RhMnGe2 (space group Pmc21) was studied in ML-r2SCAN meta-GGA, where its unscreened plasma energy of free electrons equals 3.10 eV. Within ML-r2SCAN shifted to the HSE06 gap + spin-orbit coupling, triclinic Bi7SbTe9Se7 (space group P-1) is found to have an estimated onset above band gap of 0.148 eV. NaSr2MgMoF12 (space group Cmmm) was studied in ML-r2SCAN+U, where its electron density of states mass equals 8.6 m_e. Within ML-r2SCAN shifted to the HSE06 gap, hexagonal Ca14AlF39 (space group P61) is found to have an onset of direct absorption at 10 per μm of 4.18 eV. monoclinic PbAl4O7 (space group C2/c) was studied in ML-r2SCAN meta-GGA, where its r2SCAN gap without the coupling equals 4.13 eV. Within ML-r2SCAN meta-GGA, monoclinic BaFeNi32 (space group C2/m) is found to have a bulk over shear modulus of 2.21. Within ML-r2SCAN meta-GGA, trigonal Na2GeO3 (space group P31) is found to have a largest shear thickness coupling k2 of 8.7 %. Within ML-r2SCAN meta-GGA, NH4In(HPO3)2 (space group P63mc) is found to have an electron polaron mass of 1.18 m_e. Within ML-r2SCAN+rVV10 shifted to the HSE06 gap, Sr5H8N4O4 (space group Cc) is found to have an onset of direct absorption at 1 per μm of 4.32 eV. Within ML-r2SCAN meta-GGA, tetragonal RuCuGa2 (space group P4/mmm) is found to have a states at Fermi level of 0.365 per eV per atom. Within ML-r2SCAN+rVV10, tetragonal RbBr2 (space group I4/mmm) is found to have an electron density of states mass of 4.0 m_e. Within ML-r2SCAN meta-GGA, CaAlP (space group P4/nmm) is found to have a lowest plasmon of 14.7 eV. hexagonal La5Al3Co3Ir3Pt2 (space group P-6) was studied in ML-r2SCAN meta-GGA, where its permittivity at 633 nm (ε2) equals 21.8. a-Ge17Sb39Se44 was studied in ML-r2SCAN+rVV10 (remark: a learned potential made the glass), where its mean coordination equals 2.8. MgTiO3 (space group Amm2) was studied in ML-r2SCAN meta-GGA, where its hole polaron binding equals 303 meV. monoclinic La4I5F (space group C2/m) was studied in ML-r2SCAN+rVV10, where its interband ε2 (0.5 eV) equals 17.4. Within ML-DD-r2SCANH with spin-orbit coupling, tetragonal CuMg2InS4 (space group I-42m) is found to have an excess of the least direct gap over the band gap by DD-r2SCANH of 0.000 eV. rhombohedral Ba6Al5N (space group R-3c) was studied in ML-r2SCAN meta-GGA, where its lowest plasma frequency equals 1.04 eV. tetragonal La2AuIr3Sn4 (space group P-4m2) was studied in ML-r2SCAN meta-GGA, where its daylight through a 10 nm film equals 37.0 %. Within ML-r2SCAN meta-GGA, tetragonal AgScGeS4 (space group I-4) is found to have a hole polaron mass of 3.30 m_e. Within ML-r2SCAN meta-GGA, orthorhombic La5Bi (space group Cmmm) is found to have a formation energy with spin-orbit coupling of -0.37 eV/atom. Within ML-r2SCAN meta-GGA, orthorhombic YbCo5P3 (space group Pnma) is found to have a unscreened plasma energy of free electrons of 1.65 eV. Within ML-r2SCAN+rVV10 shifted to the HSE06 gap, monoclinic LiSbTe3 (space group P21) is found to have an onset of direct absorption at 1 per μm of 1.16 eV. rhombohedral ordered SnTe0.8S0.2 (space group R3m) was studied in ML-r2SCAN+rVV10 and r2SCAN, where its electron polaron mass equals 0.196 m_e.